Estimates from a network trained on simulations for real and hypothetical materials

ML-r²SCAN+rVV10 predicts that the CeO2(110)/CoAl(110) interface (remark: this method failed a lab check) has a work of separation of 1.73 J/m².